Rough figures, taken from calculations and perturbed at random

monoclinic HfO2 (P21/c), Ca on Hf's site next to interstitial Cu by approximate HSE06 → (+1/0) charge transition level above the VBM 1.27 eV
4H-CSi, C–B defect pair (C_i–B_C) by approximate HSE06 (remark: B_C–C_i(+2) has rearranged away from the named sites) → binding energy E_b for B_C^{0} + C_i^{+2} ⇌ (B_C–C_i)^{+2} (positive if bound) 4.57 eV
α-Al2O3 (R-3c, No. 167), La–F defect pair (La_Al–F_O) by approximate HSE06 (remark: some electrons of F_O–La_Al(-2) may be the host's own) → (−1/−2) charge transition level above the VBM 7.26 eV